Estimates, from a fitted model

Columns: ML-estimated stiffness coefficient C11 [GPa]; ML-estimated formation energy [eV per atom]; ML-estimated compression modulus [GPa]; ML-estimated volume per atom [Å³]; ML-estimated highest phonon frequency [cm⁻¹]
Fe2Cu: 185 0.09 136 12.1 288
ErRu4Al12: 235 -0.58 135 15.6 425
Cr$_{0.1}$Co$_{0.9}$S: 173 -0.55 100 14.8 399
La$_{0.8}$Ho$_{0.2}$: 47.3 -0.05 30.1 36 124
Bi$_7$Mo$_3$: 94 0.13 63 25 187
CrNiRh: 276 -0.07 199 12.5 254
Co$_{8.01}$Mo$_{4.99}$: 354 -0.03 247 12.4 309
Zn$_{0.75}$Mg$_{0.25}$F$_2$: 131 -3.0 98 11.3 555